Output of a DFT surrogate:

With ML-r2SCAN+rVV10 with HSE06 band edges, we obtain for Pb(001) on an In2O3(110) (bixbyite type) substrate a Schottky barrier to the conduction band of -0.19 eV. With ML-r2SCAN with hybrid band edges, we obtain for a-Sc0.9B0.1O1.5 on a Ga2AsP substrate (remark: a learned potential made the glass; this method failed a lab check) an electron barrier height of 1.70 eV. Calculations on melt-quenched amorphous (ZnO)0.61(WO3)0.23(SnO2)0.16 with ML-r2SCAN with HSE06's shift (remark: a learned potential made the glass; this method failed a lab check) yield an estimated Tauc optical gap of 3.60 eV. With ML-r2SCAN, we obtain for CdLi2S4 (space group #141) an electronic part of the relative permittivity at the r²SCAN level of 5.42. Calculations on a two-layer ThTe2I2 slab with ML-r2SCAN+rVV10 (remark: this method failed a lab check) yield a reversible work of separation per unit interface area of 0.214 J/m2. With an ML model of a dielectric-dependent hybrid with spin–orbit coupling, we obtain for the β-AlxIn1−xGaO3 (x = 0.5)–β-Ga2O3 heterointerface, coherently strained to (001)-oriented β-Al1.5In0.25Ga0.25O3 (remark: this method failed a lab check) a CBO (β-Ga2O3 − β-Al0.5In0.5GaO3) of 0.11 eV. With ML-r2SCAN, we obtain for melt-quenched amorphous Ni59Ti26N15 (at.%) (remark: a learned potential made the glass) a density of 7.24 g/cm^3. Calculations on the (001) GaRh2Sc surface (space group #139) with ML-r2SCAN yield a surface energy of 2.12 J/m2. With ML-r2SCAN+U, we obtain for CrO6TeV (space group #102) a me* of 2.8 m_0. With ML-r2SCAN, we obtain for Sr2HfSnO6 (space group Cmm2) a modulus of rigidity of 92 GPa. With ML-PBEsol, we obtain for Cr9In4Si3Rh6C5 (space group R3m) a formation enthalpy of -0.21 eV atom⁻¹. With ML-r2SCAN, we obtain for a-Co90Ta7Si3 (at.%) (remark: a learned potential made the glass; the modulus is about 15% above a fully relaxed glass's) an elastic modulus of 165 GPa. With ML-r2SCAN+rVV10, we obtain for CdCo4Li5Rb5Se10 (space group #8) a B0 of 30.7 GPa. Calculations on Ir4MgTi3 (space group #166) with ML-r2SCAN yield an intraband plasma frequency of 3.64 eV. Calculations on CrGe2Ir4Te2 (space group #11) with ML-r2SCAN yield an estimated energy gap of 0.00 eV. Calculations on a neutral Ag vacancy in Ag2HgGeSe4 (space group Pc) (Ag-rich) with ML-r2SCAN+rVV10 yield a ΔEf of 0.60 eV. With ML-r2SCAN, we obtain for melt-quenched amorphous (Al2O3)0.562(SiO2)0.297(TiO2)0.141 (remark: a learned potential made the glass) an energy of formation of -3.08 eV atom⁻¹. Calculations on a neutral Ir monovacancy (VIr) in IrNi2Rh2 (space group #12) (under iridium-rich conditions) with ML-r2SCAN yield a ΔEf of 1.87 eV. Calculations on Ba2P4SiTi (space group #5) with ML-r2SCAN yield a formation enthalpy of -1.01 eV atom⁻¹. With ML-r2SCAN+rVV10 with HSE06 band edges, we obtain for an In self-interstitial (In(i)) in magnesium thioindate (space group #166) (remark: further charges may be stable) an E(+1/0) - E_VBM of 2.08 eV. With ML-r2SCAN, we obtain for In2Pb2Zr5 (space group #64) a B0 of 95 GPa. With ML-HSE06, we obtain for As2Tb2V (space group #194) (remark: 4f levels left out) an estimated energy gap of 0.00 eV. With ML-r2SCAN, we obtain for Zn on a diamond(001) substrate an interfacial energy of 3.98 J/m2. With ML-r2SCAN, we obtain for CaPbGe (space group Cmcm) a B0 of 42.9 GPa. Calculations on tetragonal Ca4Sb2O(001) on top of tetragonal SnO(001) with ML-r2SCAN+rVV10 with HSE06 band edges yield a VBO (Ca4Sb2O − SnO) of 0.20 eV. With ML-PBE0, we obtain for AcO6TaZr (space group #33) (remark: without LO-TO splitting) an ω_max(Γ) of 848 cm⁻¹. With ML-r2SCAN, we obtain for C5In2Zr13 (space group #225) an electrical resistivity at 300 K of 95 μΩ cm. Calculations on the (10-11) Al6MoO12 surface (space group #148) (from the bulk band edges) with ML-r2SCAN yield a VBM depth below vacuum of 7.94 eV. Calculations on Sr2MgSn2OS6 (space group P-421m) with ML-r2SCAN yield a modulus of rigidity of 23.4 GPa. Calculations on O migration by the vacancy mechanism in InTiTaO6 (space group P-31c) (charge: -2, path: the easiest) with ML-HSE06 on a learned potential's paths yield a migration energy barrier of 1.18 eV. With ML-r2SCAN, we obtain for Na3ScF6 (space group R3) an electronic part of the relative permittivity at the r²SCAN level of 1.95. With ML-r2SCAN, we obtain for the (001) surface of Ac2ScTa3Al12 (space group P4/mmm) a vacuum work function of 2.65 eV.